| formula | functional | remark | n-type Schottky barrier height [eV] |
|---|---|---|---|
| monolayer GeS on HfTe2 | ML-r2SCAN+rVV10 with HSE06 band edges | this method failed a lab check | 1.72 |